Machine-learning estimates, not calculations

{"compound": "monoclinic HfO2", "space_group": "P21/c", "system": "interstitial Cr next to interstitial Cu", "method": "ML-estimated HSE", "remark": "shallow levels aren't counted", "transition level above valence band (-2/-3) [eV]": 5.63}
{"compound": "α-Al2O3", "system": "(Be_Al–Cu_i) defect complex", "method": "ML-estimated HSE", "remark": "shallow levels aren't counted", "transition level above valence band (+1/0) [eV]": 3.41}
{"compound": "m-ZrO2", "system": "(Ca_Zr–Li_Zr) defect complex", "method": "ML-HSE", "remark": "shallow levels aren't counted", "transition level above valence band (-3/-5) [eV]": 2.41}